Properties predicted by machine learning for real and hypothetical materials (not calculations).

ML-r2SCAN run on AlP(001) contacted by Y5Ge3 finished: energy per unit interface area = -0.15 J/m²
ML-r2SCAN run on LiPt3Si6 (space group No. 71) finished: shear modulus = 38.3 GPa
ML-r2SCAN run on Hf2Re6Y(110) surface (space group No. 63) finished: E_vac − EF = 3.77 eV
ML-r2SCAN+rVV10 run on GdTlPo2 (space group R-3m) finished: hole eff. mass = 0.210 m0
ML-r2SCAN run on LaNb3O12Sr3Ti(0001) surface (space group No. 166) finished: surface energy σ = 1.49 J/m²
ML-r2SCAN+U run on AgNi4F8 (space group C2/m) finished: ωp = 1.21 eV
ML-r2SCAN run on Al4Co2O9 (space group No. 193) finished: average lattice thermal conductivity κL at 300 K without isotope scattering (Boltzmann transport equation, r2SCAN) = 40 W/m-K
ML-r2SCAN+rVV10 run on a-Ti0.62Al0.38O0.87N0.63 (remark: a learned potential made the glass) finished: mass density (ρ) = 3.81 g/cc
ML-r2SCAN+rVV10 with HSE06 band edges run on tetragonal HfO2(001) deposited on cubic GaAs(110) finished: valence band offset Ev(HfO2) − Ev(GaAs) = -4.07 eV
ML-HSE06 with spin–orbit coupling run on Hg0.0625Mg0.9375Se0.625Te0.375/In0.875Ga0.125As0.5625P0.4375, (001) orientation, at the in-plane lattice constant of InP (remark: this method failed a lab check) finished: valence band offset Ev(Hg0.0625Mg0.9375Se0.625Te0.375) − Ev(In0.875Ga0.125As0.5625P0.4375) = -0.64 eV
ML-r2SCAN run on BeMoN2 (space group No. 11) finished: E_form = -0.80 eV atom⁻¹
ML-r2SCAN+rVV10 with HSE06 band edges run on P63/mmc Ta3AlC2(0001) on P63/mmc Li3P(10-10) (remark: this method failed a lab check) finished: n-type Schottky barrier height = -0.33 eV
ML-r2SCAN+rVV10 run on cubic Fe3O4(100) grown on rock-salt NiO(100) (remark: this method failed a lab check) finished: work of interfacial separation = 1.85 J/m²
ML-HSE06 run on BaO6Sr2W (space group No. 14) finished: ε_inf = 3.76
ML-r2SCAN run on crystalline W3HfC4/a-Al2O3 gate stack, with 7 interfacial O atoms per nm² (remark: a learned potential made the glass; this method failed a lab check) finished: effective gate work function φm,eff = 4.50 eV
ML-r2SCAN+rVV10 run on MoO7Te2 (space group No. 31) finished: hole eff. mass = 2.89 m0
ML-r2SCAN run on Cu3Ir/a-Al2O3 gate stack (remark: a learned potential made the glass; this method failed a lab check) finished: effective gate work function φm,eff = 4.25 eV
ML-r2SCAN+rVV10 run on a-(La2O3)0.345(TiO2)0.374(Nb2O5)0.094(GeO2)0.187 (remark: a learned potential made the glass) finished: ΔEf = -3.32 eV atom⁻¹
ML-r2SCAN+rVV10 run on Ru(0001)/single-layer SnS2 finished: unrelaxed separation energy per unit area = 6.29 J/m²
ML-r2SCAN+U and HSE06 run on Ni2VSbO6 (space group P21/c) finished: ε_inf = 4.88
ML-r2SCAN run on Mo3SiC (space group Cmcm), Si and Mo on each other's sites, charge: 0 finished: formation energy of a pair of neighbouring anti-site defects = 3.41 eV
ML-r2SCAN run on Ga2O4Zn(121) surface (space group No. 87) finished: surface energy σ = 1.26 J/m²
ML-r2SCAN+rVV10 run on two-layer BaPSe3 (remark: this method failed a lab check) finished: interlayer separation energy = 0.252 J/m²
ML-r2SCAN+rVV10 run on Ag3NaS8Sc4 (space group No. 166), temperature: 300 finished: average lattice thermal conductivity κL at 300 K without isotope scattering (Boltzmann transport equation, r2SCAN) = 1.16 W/m-K
ML-r2SCAN+rVV10 run on C6H4CuP4As2 (space group P21/c) finished: E_form = 0.03 eV atom⁻¹
ML-r2SCAN+rVV10 run on a-Si0.8B0.2O1.29N0.41 (remark: a learned potential made the glass) finished: ΔEf = -2.35 eV atom⁻¹
ML-r2SCAN run on GaSb2Sc5 (space group No. 140) finished: estimated bandgap = 0.00 eV
ML-r2SCAN+U run on CuFeSc2O5 (space group Pna21) (remark: without LO-TO splitting) finished: highest optical phonon frequency at Γ = 696 cm^-1
ML-r2SCAN run on amorphous As91Mg9 oxide (remark: a learned potential made the glass) finished: estimated bandgap with tail states = 3.16 eV
ML-r2SCAN with HSE06 band edges run on CdSe(0001) contacted by PtAl2 (remark: this method failed a lab check) finished: n-type Schottky barrier height = -0.28 eV
ML-r2SCAN run on LiZnPO4·H2O (space group No. 33) (remark: without LO-TO splitting) finished: highest optical phonon frequency at Γ = 3709 cm^-1
ML-HSE06 run on TmMnO3 (space group Pnma) (remark: 4f levels left out) finished: estimated bandgap = 2.05 eV